Estimates, from a fitted model

Columns: ML-estimated refractive index; ML-estimated Debye temperature Θ_D [kelvin]
OsSiO4 2.6 523
Sb0.96As0.04I 3.7 127
RbAlSnO4 1.6 340
CaSi2TiO7 1.8 636
NaSc0.9Al0.1Si2O6 [C2/c] 1.7 677
AgSH 2.3 174
Pb0.591Cd0.277Cu0.0792Sn0.0528F2 1.7 241
RhIn6Se10 2.9 187
GeInS1.6O0.4Br [C2/m] 2.5 187
Pr3Ga5O12 2.0 500
KAg(CAs)2 2.1 170
CaCl7Mg2Na 1.6 271
HfN1.27Ge0.06 3.0 448
TbHoS3 2.7 284
Ca2.4Zn0.6Al2H12O12 1.6 503
CsEr(WO4)2 2.0 290